Formula & Space group & Functional & Conduction-band spin splitting [meV] \\
\hline
Sr4Y6Se13 & P21/m & ML-r²SCAN + SOC & 0.0 \\
KYW2O8 & P-3m1 & ML-r²SCAN + SOC & 0.0 \\
C4H5FO2 & P21/c & ML-r²SCAN + SOC & 0.0 \\
MgZrN2 & Pnma & ML-r²SCAN + SOC & 0.0 \\
RbTaTeO6 & C2/m & ML-r²SCAN + SOC & 0.0 \\
Rb2CsTlCl6 & P21/c & ML-r²SCAN + SOC & 0.0 \\
Hg2Se2S3 & Ima2 & ML-r²SCAN + SOC & 5.2 \\
Ca5TaN5 & P2 & ML-r²SCAN + SOC & 0.1 \\
Sr8Be3ZnO12 & P21 & ML-r²SCAN + SOC & 0.0 \\
K2WO3 & P63/mcm & ML-r²SCAN + SOC & 0.0 \\
CsTlSe & P4/nmm & ML-r²SCAN + SOC & 0.0 \\
C10H12N4O5As2Zn & C2/c & ML-r²SCAN + SOC & 0.0 \\